Surrogate-model predictions for real and hypothetical materials.

TiCu9In2 (R-3m) | ML-DFT-r2SCAN | G-modulus 48 GPa
In7Ga2Bi2 (C2/m) | ML-DFT-r2SCAN | G-modulus 7 GPa
Hf2TiN2 (Pnma) | ML-DFT-r2SCAN | G-modulus 134 GPa
TaMnGeN (Pm) | ML-DFT-r2SCAN | G-modulus 73 GPa
SmZnPSe (R-3m) | ML-DFT-r2SCAN | G-modulus 21 GPa
Pb4SrSe5 (R-3m) | ML-r2SCAN+rVV10 | G-modulus 29 GPa
Ta4Ge24BW3 (Pmm2) | ML-DFT-r2SCAN | G-modulus 102 GPa
triplite LiCu(SO4)F | ML-DFT-r2SCAN | G-modulus 30 GPa